Estimated by a model fitted to DFT

With ML-predicted r2SCAN+rVV10, we obtain for Pnma NiSi(001) on P63/m Nb3S4(10-10) a work of separation W_sep of 1.88 J/m2. Calculations on Ti₂GaC(0001) deposited on Mg₂NF(101) with ML-predicted r2SCAN+rVV10 (remark: this method failed a lab check: work of separation) yield a work of separation W_sep of 1.41 J/m2. Calculations on NbP(101) deposited on NbB(010) with ML-predicted r2SCAN+rVV10 yield a work of separation W_sep of 4.28 J/m2. With ML-predicted r2SCAN+rVV10, we obtain for AuZn(110) deposited on LaSe(100) a work of separation W_sep of 1.59 J/m2.